## manganese silicide (Mn₂Si₃) (P3̄m1, no. 164)
ML-r2SCAN meta-GGA results
shear modulus: 89 GPa

## Cs₆As₂SeSO₆ (R3̄m, no. 166)
ML-r2SCAN+rVV10 results
mean electron mass: 0.68 m_e

## In0.0625Al0.9375As0.25Sb0.75/InAs0.75Sb0.25 on InAs(001)
ML-HSE06+SOC results
remark: this method failed a lab check
electron barrier from the first layer into the second: -1.21 eV

## ordered Na₀.₅K₀.₅F (P6₃/mmc, no. 194)
ML-r2SCAN+rVV10 results
estimated band gap: 6.92 eV